Machine-learning estimates, not calculations

Q: What does ML-r2SCAN+rVV10 give for Fe3O4(100) covered by CoSi(110)?
A: The ideal work of separation (W_sep) is 2.03 J m-2.

Q: What does ML-r2SCAN+rVV10 give for Rb2P3(111) covered by NiGe(101) (remark: this method failed a lab check: work of separation)?
A: The ideal work of separation (W_sep) is 1.26 J m-2.

Q: What does ML-r2SCAN+rVV10 give for fluorite-type NiSi2(111) covered by Co(0001) (remark: this method has passed no lab check, and failed one on pairs that react)?
A: The separation work is 3.54 J m-2.

Q: What does ML-r2SCAN+rVV10 give for P-43m Cu3VSe4(100) on I-42d ZnSiAs2(100)?
A: The ideal work of separation (W_sep) is 0.45 J m-2.

Task: estimate the ML-r2SCAN+rVV10 result for P-62m TaN(10-11) on C2/m Pt3Si(10-1).
Answer: ideal work of separation (W_sep) 3.05 J m-2

Q: What does ML-r2SCAN+rVV10 give for Ti-terminated 312 MAX-type Ti3AlC2(0001) covered by Re(0001) (remark: this method has passed no lab check, and failed one on pairs that react)?
A: The separation work is 5.17 J m-2.

Task: estimate the ML-r2SCAN+rVV10 result for XeF2(101) covered by GaAs(100).
Answer: ideal work of separation (W_sep) 1.13 J m-2

Q: What does ML-r2SCAN+rVV10 give for TiRu(110) covered by CrSb(0001)?
A: The ideal work of separation (W_sep) is 2.62 J m-2.

Task: estimate the ML-r2SCAN+rVV10 result for SrHfO3(010) covered by ZnIn2Se4(001).
Answer: ideal work of separation (W_sep) 1.15 J m-2

Q: What does ML-r2SCAN+rVV10 give for hexagonal NbN(10-10) covered by CoGe(100)?
A: The ideal work of separation (W_sep) is 1.93 J m-2.

Task: estimate the ML-r2SCAN+rVV10 result for BaNb7O9(001) covered by LaPb3(110).
Answer: ideal work of separation (W_sep) 1.36 J m-2

Task: estimate the ML-r2SCAN+rVV10 result for LiRhO2(10-14) covered by monoclinic Ga2O3(100).
Answer: ideal work of separation (W_sep) 2.5 J m-2

Task: estimate the ML-r2SCAN+rVV10 result for I-4 Ni3P(110) on P42/mnm MgF2(100) (remark: this method failed a lab check: work of separation).
Answer: ideal work of separation (W_sep) 0.36 J m-2

Task: estimate the ML-r2SCAN+rVV10 result for ZrCl2(0001) covered by MgAg(110) (remark: this method failed a lab check: work of separation).
Answer: ideal work of separation (W_sep) 0.22 J m-2

Q: What does ML-r2SCAN+rVV10 give for rhombohedral Al2O3(0001) covered by Y5Ge3(0001) (remark: this method failed a lab check: work of separation)?
A: The ideal work of separation (W_sep) is 2.78 J m-2.

Task: estimate the ML-r2SCAN+rVV10 result for Ti2C(110) covered by Nb2Se3(10-1).
Answer: ideal work of separation (W_sep) 2.41 J m-2

Task: estimate the ML-r2SCAN+rVV10 result for Sr(001) on LaGaO3(100) (orthorhombic perovskite structure) (remark: this method failed a lab check: a work of adhesion's change between two substrates).
Answer: separation work 1.57 J m-2

Task: estimate the ML-r2SCAN+rVV10 result for P63/mmc Ta3AlC2(0001) on C2/m As2Te3(201) (remark: this method failed a lab check: work of separation).
Answer: ideal work of separation (W_sep) 2.76 J m-2

Q: What does ML-r2SCAN+rVV10 give for NbP(103) covered by Mo2C(010)?
A: The ideal work of separation (W_sep) is 3.71 J m-2.

Q: What does ML-r2SCAN+rVV10 give for Mg2Si(111) covered by Mo(110) (remark: this method failed a lab check: work of separation)?
A: The ideal work of separation (W_sep) is 2.31 J m-2.

Q: What does ML-r2SCAN+rVV10 give for SrSb2O6(10-11) covered by Zr3AlN(001) (remark: this method failed a lab check: work of separation)?
A: The ideal work of separation (W_sep) is 3.34 J m-2.

Q: What does ML-r2SCAN+rVV10 give for Fm-3m CrN(100) on F-43m AlAs(110)?
A: The ideal work of separation (W_sep) is 0.96 J m-2.

Task: estimate the ML-r2SCAN+rVV10 result for Cu2SnS3(010) covered by NdAlO3(11-20).
Answer: ideal work of separation (W_sep) 1.01 J m-2

Q: What does ML-r2SCAN+rVV10 give for InGaZnO4(11-20) covered by Zr3AlN(001) (remark: this method failed a lab check: work of separation)?
A: The ideal work of separation (W_sep) is 3.12 J m-2.

Task: estimate the ML-r2SCAN+rVV10 result for rutile-type MgF2(110) covered by Sr(001) (remark: this method failed a lab check: a work of adhesion's change between two substrates).
Answer: separation work 0.49 J m-2

Task: estimate the ML-r2SCAN+rVV10 result for Fd-3m NdMg2(100) on Cc Cu2SiS3(010) (remark: this method failed a lab check: work of separation).
Answer: ideal work of separation (W_sep) 1.95 J m-2

Q: What does ML-r2SCAN+rVV10 give for Pm-3m LiTl(100) on Pna21 BeSiN2(010) (remark: this method failed a lab check: work of separation)?
A: The ideal work of separation (W_sep) is 1.95 J m-2.

Task: estimate the ML-r2SCAN+rVV10 result for cubic C(110) covered by Co2B(211) (remark: this method failed a lab check: work of separation).
Answer: ideal work of separation (W_sep) 4.48 J m-2

Q: What does ML-r2SCAN+rVV10 give for PtS(110) covered by BaTiF6(11-20)?
A: The ideal work of separation (W_sep) is 0.26 J m-2.

Q: What does ML-r2SCAN+rVV10 give for Zr2Ni(110) covered by hexagonal C(0001)?
A: The ideal work of separation (W_sep) is 1.68 J m-2.

Q: What does ML-r2SCAN+rVV10 give for TiC(100) covered by TiSe2(0001)?
A: The ideal work of separation (W_sep) is 0.68 J m-2.

Task: estimate the ML-r2SCAN+rVV10 result for N-terminated TaN(0001) (tungsten carbide type) covered by Ir(001) (remark: this method has passed no lab check, and failed one on pairs that react).
Answer: separation work 3.46 J m-2